Estimates, from a fitted model

Columns: ML-estimated static permittivity; ML-estimated Debye temperature [K]; ML-estimated thermal conductivity [W m⁻¹ K⁻¹]; ML-estimated bulk modulus K [GPa]; ML-estimated formation enthalpy [eV/at.]
Ti3Ca3B2O12 | 59, 589, 2.98, 144, -3.24
CaGe2B2O8 | 8.0, 563, 3.71, 103, -2.53
I4/mcm SrTaS2N | 53, 323, 2.23, 95, -1.60
Ga4CaS7 | 11.4, 288, 1.36, 44.5, -1.20
KTa0.95Nb0.001O3.049 | 525, 504, 12.7, 189, -2.93
Li3SF9 | 5.5, 331, 1.50, 25.4, -2.59
orthorhombic Cl0.97P0.03 (Cmce) | 3.58, 140, 1.32, 6.7, -0.24
Tl3AsTe3 | 30.8, 98.0, 0.374, 18.0, -0.22
orthorhombic Ba0.4Sr0.6Cl2 (Pbca) | 7.5, 218, 0.98, 30.9, -2.87
Lu2Li2B2TeO10 | 11.9, 452, 2.56, 125, -2.72
tetragonal Sr2Fe0.32Ru0.68O4 (I4/mmm) | 18.0, 422, 2.28, 133, -2.47
Sr0.05Ba1.95InNbMo0.02O6.06 | 31.5, 454, 3.54, 150, -2.94
Yb9Sc3Ta4O28 | 23.5, 443, 2.41, 170, -3.63
EuK3Ge3H2S10 | 8.4, 207, 1.05, 21.3, -0.97
CoMn3BaF10 | 8.2, 360, 1.69, 74, -3.09
SnBaSiO5 | 11.4, 417, 2.69, 100, -2.84
Ba2HoTa0.15Nb0.85Ce0.018O6.036 | 39.0, 430, 2.69, 147, -3.45
CaHF | 8.3, 524, 4.96, 62, -2.46
Pr3Sm2In5O15 | 20.1, 411, 2.61, 160, -2.83
Mg2N3P0.75Sb0.25 | 10.0, 701, 7.1, 144, -1.03
CrN2 | 20.7, 1003, 56, 332, -0.38
RhNb3Sr3O12 | 20.0, 422, 1.48, 119, -2.88
Ba0.05Ca0.95N2 | 14.3, 417, 4.84, 84, -0.55
Mg2Fe4Ge5O18 | 12.2, 565, 4.92, 146, -2.03